| Compound | Functional | Result |
|---|---|---|
| barium triselenide (001) (P-42_1m)/calcium metaniobate (100) (Pbcn) | ML-r2SCAN+rVV10 with HSE06 band edges | valence band step from CaNb2O6 to BaSe3 0.1 eV |
| rubidium fluoride (100) (Fm-3m)/indium phosphide (111)B (F-43m), fit 2 | ML-r2SCAN+rVV10 with HSE06 band edges | valence band step from InP to RbF -4.1 eV |
| bismuth metasilicate (110) (Cmc2_1)/gallium arsenide (110) (F-43m) | ML-r2SCAN+rVV10 with HSE06 band edges | valence band step from GaAs to Bi2SiO5 -2.6 eV |
| Pnma Mg2SiO4(100) on I-42d CuAlSe2(101), fit 2 | ML-r2SCAN+rVV10 with HSE06 band edges | valence band step from CuAlSe2 to Mg2SiO4 -2.6 eV |
| Fm-3m KH(110) on P3121 AlAsO4(01-12) | ML-r2SCAN+rVV10 with HSE06 band edges | valence band step from AlAsO4 to KH 3.2 eV |
| barium zirconate (110) (Pm-3m)/zinc diselenide (110) (Pa-3) | ML-r2SCAN+rVV10 with HSE06 band edges | valence band step from ZnSe2 to BaZrO3 -2.3 eV |
| boron(11-20) (R-3m)/boron nitride (0001) (P6_3/mmc) | ML-r2SCAN+rVV10 with HSE06 band edges | valence band step from BN to B 3.3 eV |
| cadmium sulfide (110) (F-43m)/zirconia(001) (P4_2/nmc), fit 2 | ML-r2SCAN+rVV10 with HSE06 band edges | valence band step from ZrO2 to CdS 2.1 eV |
| silica(101) (P4_12_12)/molybdenum ditelluride (0001) (P6_3/mmc), fit 2 | ML-r2SCAN+rVV10 with HSE06 band edges | valence band step from MoTe2 to SiO2 -4.0 eV |
| tin sesquisulfide (101) (Pnma)/strontium titanate (110) (Pm-3m), fit 2 | ML-r2SCAN+rVV10 with HSE06 band edges | valence band step from SrTiO3 to Sn2S3 2.0 eV |
| calcium cyanamide (01-12) (R-3m)/molybdenum ditelluride (0001) (P6_3/mmc) | ML-r2SCAN+rVV10 with HSE06 band edges | valence band step from MoTe2 to CaCN2 -0.5 eV |
| iron diselenide (101) (Pnnm)/copper indium sulfide (110) (I-42d), fit 2 | ML-r2SCAN+rVV10 with HSE06 band edges | valence band step from CuInS2 to FeSe2 0.1 eV |
| R-3 MgPSe3(0001) on R-3m NaInSe2(10-14) | ML-r2SCAN+rVV10 with HSE06 band edges | valence band step from NaInSe2 to MgPSe3 -1.0 eV |
| AlInAs2(100) (P-4m2) [zincblende (110)]/lanthanum zirconate (110) (Fd-3m) | ML-r2SCAN+rVV10 with HSE06 band edges | valence band step from La2Zr2O7 to AlInAs2 3.0 eV |
| Fm-3m SrSe(100) on F-43m GaAs(110), fit 2 | ML-r2SCAN+rVV10 with HSE06 band edges | valence band step from GaAs to SrSe -0.6 eV |
| SrMg2Bi2(0001) (P-3m1)/PZT 50/50 (110) (I4mm) [perovskite (100)], fit 2 | ML-r2SCAN+rVV10 with HSE06 band edges | valence band step from Pb2ZrTiO6 to SrMg2Bi2 3.5 eV |